At the ML-DFT-HSE06 level, the orthorhombic Ba3Y2CdSb2O12 (110) surface (space group Pmn2_1, orthorhombic) (from the bulk band edges) shows a conduction band minimum below the vacuum level of 1.15 eV.

According to ML-DFT-r2SCAN, tetragonal EuCu4Ti8 (space group I4/mmm, tetragonal) has a mean atomic volume of 16.2 Å3/atom.